Machine-learning estimates, not calculations

Formula & Symmetry & System & Theory & Remark & Result \\
\hline
InP & F-43m & vacancy-mediated Cl diffusion, zinc-blende, on P's site, paired with a vacancy of P, charge -1 & ML-r2SCAN & - & migration barrier 2.24 eV \\
wurtzite GaN & P63mc & I in place of one N atom beside a B_Ga substitution & surrogate HSE06 & - & energy gain upon B_Ga(0) + I_N(0) → B_Ga–I_N(0) 1.51 eV \\
monoclinic HfO2 & - & Fe interstitial beside Lu at a Hf site & ML-estimated HSE06 & shallow levels aren't counted & +1/0 charge-state transition energy above the VBM 2.6 eV \\
c-Si & - & Cr_i-Ni_i complex & estimated HSE06 & - & binding energy (positive if they attract) (Cr_i(0) + Ni_i(0) → Cr_i–Ni_i(0)) 0.3 eV \\
HfZrO4 & Pc & interstitial As atoms carrying total charge +1, ordered ferroelectric & surrogate r2SCAN & - & migration barrier 1.14 eV \\
4H-SiC & - & first-neighbour pair formed by the S_C substitutional defect and the As-on-Si substitution & ML-predicted HSE06 & - & binding energy (Fermi level at the conduction band's bottom) 1.05 eV \\
Al2O3 & R-3c & Pd migration by the interstitial mechanism, corundum, charge +3 & estimated r2SCAN & - & energy barrier for diffusion (excluding formation) 3.25 eV \\
MgO & Fm-3m & nearest-neighbour pair of an interstitial F atom and Cd occupying one Mg site & ML-predicted HSE06 & shallow levels aren't counted & +1/0 level, VBM-referenced 0.92 eV \\
hafnon, HfSiO4 & - & first-neighbour pair formed by a single Ta atom replacing Hf and Sb occupying one Si site & ML-predicted HSE06 & shallow levels aren't counted & thermodynamic -1/-2 level above the valence band 6 eV \\
WSe2 & P63/mmc & B_int [+1], bulk 2H & surrogate HSE06 & - & rate-limiting migration barrier 1.16 eV \\
α-quartz SiO2 & P3221 & S on the O sublattice and Be occupying one Si site on neighbouring sites & ML-HSE06 & shallow levels aren't counted & +1/0 level below the conduction band minimum 5.48 eV \\
monoclinic ZrO2 & - & first-neighbour pair formed by one Co atom in an interstitial position and one Nb atom in place of a host Zr atom & surrogate HSE06 & - & binding energy evaluated at the host's own trapped hole's level -0.33 eV \\
CaF2 & Fm-3m & interstitial Ge in charge state 0, fluorite-type & ML-r2SCAN & - & energy barrier for diffusion (excluding formation) 0.73 eV \\
crystalline InGaZnO4, with Ga and Zn ordered in rows & - & Na in place of one Ga atom beside Cd substituting for In & ML-predicted HSE06 & - & binding energy of the +1 complex 0.47 eV \\
AlAs & - & S_int carrying total charge 0, zinc-blende & estimated r2SCAN & - & migration barrier 1.06 eV \\
wurtzite AlN & P63mc & one Mn atom in place of a host Al atom directly beside the O_i defect & ML-HSE06 & - & fixed-charge binding energy (q = -3) -0.75 eV \\
diamond & - & interstitial Co and F at an interstitial site on neighbouring sites & ML-estimated HSE06 & shallow levels aren't counted & thermodynamic 0/-1 level above the valence band 4.88 eV \\
β-Si3N4 & P63/m & nearest-neighbour configuration of an empty Si lattice site and Ca occupying one Si site & ML-HSE06 & - & binding energy, neutral complex from neutral partners 3.31 eV \\
diamond-cubic Ge & Fd-3m & S_Ge-Cu_i pair & ML-estimated HSE06 & - & binding energy for E_F pinned at mid-gap 0.71 eV \\
bulk hexagonal BN & - & Ga on N's site next to In on B's site & estimated HSE06 & shallow levels aren't counted & transition level above valence band (+2/+1) 1.35 eV \\
bixbyite In2O3 & - & Y on In's site next to interstitial F & ML-HSE06 & - & energy lowering upon pairing, Y_In(0) + F_i(0) → Y_In–F_i(0) 0.48 eV \\
SiGe, ordered as zinc blende (the real alloy is random) & - & Se at a site normally held by Si and substitutional Sb on the Si site on neighbouring sites & ML-HSE06 & - & fixed-charge binding energy for Sb_Si(+1) + Se_Si(0) → Sb_Si–Se_Si(+1) 0.16 eV \\
TiSi2 & - & As_Ti bound to a nearest-neighbour Ti vacancy, C54 & ML-predicted r2SCAN & - & long-range migration barrier 3.73 eV \\
YF3 & - & As_F-V_F pair with charge -1, orthorhombic & ML-r2SCAN & - & energy barrier for diffusion (excluding formation) 1.55 eV \\
ZnTe & - & Se(Te) diffusing via V(Te), q = 0, zinc-blende & estimated r2SCAN & - & migration energy 2.06 eV \\
cuprite Cu2O & - & nearest-neighbour pair of Al on the Cu sublattice and substitutional C on the O site & ML-HSE06 & shallow levels aren't counted & transition level above valence band (+1/0) 0.75 eV \\
GaSb-I & - & Ni on the Ga site next to a C interstitial & ML-estimated HSE06 & - & binding energy, neutral complex from neutral partners 0.41 eV \\
bixbyite Y2O3 & - & substitutional Sc on the Y sublattice next to Si on the O site & ML-estimated HSE06 & - & pair binding energy (Sc_Y(0) + Si_O(+6) → Sc_Y–Si_O(+6)) 0.95 eV \\
zinc-blende GaAs & - & complex of the H interstitial and Sc on the Ga sublattice at nearest-neighbour separation & ML-estimated HSE06 & - & fixed-charge binding energy for Sc_Ga(0) + H_i(+1) → Sc_Ga–H_i(+1) 0.25 eV \\
orthorhombic Si2N2O & - & nearest-neighbor pair of a sodium atom at an interstitial site and a P_Si substitution & surrogate HSE06 & shallow levels aren't counted & distance of the 0/-2 level below the conduction band 1.41 eV \\
rhombohedral LaAlO3 & - & N interstitial beside C substituting for O & ML-predicted HSE06 & shallow levels aren't counted & +8/+7 thermodynamic level (from VBM) 0.27 eV \\
zinc-blende ZnSe & - & Be replacing a Zn atom paired with La replacing a Zn atom & ML-predicted HSE06 & - & binding energy of the complex formed via Be_Zn(0) + La_Zn(+1) → Be_Zn–La_Zn(+1) 0.23 eV \\